# A fitted model's guesses for known or invented materials (not simulated directly)

ML-r2SCAN run on Y3Zr3ScFe6Si12 [P3m1] finished: average acoustic velocity = 4.55 km s⁻¹
ML-r2SCAN run on Ge3Se4 [C2/m] finished: average acoustic velocity = 2.24 km s⁻¹
ML-r2SCAN run on Ca4Mn12O40S9Te3 [C2/c] finished: average acoustic velocity = 3.16 km s⁻¹
ML-r2SCAN run on CuGaO3SSr2 [P4/nmm] finished: average acoustic velocity = 3.61 km s⁻¹
ML-r2SCAN run on CrN2Ni [P4/mmm] finished: average acoustic velocity = 5.22 km s⁻¹
ML-r2SCAN run on Ag4MgMo3 [Pmmm] finished: average acoustic velocity = 2.56 km s⁻¹
ML-r²SCAN+U run on Cs2Fe2O5Rb4 [C2/m] finished: average acoustic velocity = 1.74 km s⁻¹
ML-r2SCAN run on Fe2Mg3NiSn3 [P-62m] finished: average acoustic velocity = 2.91 km s⁻¹
ML-r²SCAN+rVV10 run on GeIn2Na2Se6 [Cc] finished: average acoustic velocity = 1.64 km s⁻¹
ML-r²SCAN+rVV10 run on LaMnZn2 [P4/nmm] finished: average acoustic velocity = 2.38 km s⁻¹
ML-r2SCAN run on YSc2Au4O4 [R3] finished: average acoustic velocity = 2.11 km s⁻¹
ML-r²SCAN+rVV10 run on Sc7In5Ag15Bi7S36 [Cm] finished: average acoustic velocity = 1.96 km s⁻¹
ML-r²SCAN+rVV10 run on AgAsSc [C2/m] finished: average acoustic velocity = 2.48 km s⁻¹
ML-r2SCAN run on Rh3Sm7 [P6_3mc] finished: average acoustic velocity = 1.69 km s⁻¹
ML-r2SCAN run on Y3TaO7 [C2221] finished: average acoustic velocity = 4.14 km s⁻¹
ML-r²SCAN+U run on Sr3Mn2O6 [I4/mmm] finished: average acoustic velocity = 4.19 km s⁻¹
ML-r2SCAN run on VAu6Zn [P63/mmc] finished: average acoustic velocity = 1.47 km s⁻¹
ML-r2SCAN run on GeLaLi2PSr [I4/mmm] finished: average acoustic velocity = 3.27 km s⁻¹
ML-r2SCAN run on HfTi2 [Cmcm] finished: average acoustic velocity = 2.81 km s⁻¹
ML-r2SCAN run on CrRh [P4/mmm] finished: average acoustic velocity = 3.75 km s⁻¹
ML-r2SCAN run on Sc4SiPS2 [P2/m] finished: average acoustic velocity = 4.89 km s⁻¹
ML-r²SCAN+rVV10 run on AsBa2Ca [R3m] finished: average acoustic velocity = 1.51 km s⁻¹
ML-r2SCAN run on Sr3Sc3Sb4 [P2/m] finished: average acoustic velocity = 2.60 km s⁻¹
ML-r2SCAN run on CaSc9Sn2 [P4/mmm] finished: average acoustic velocity = 3.37 km s⁻¹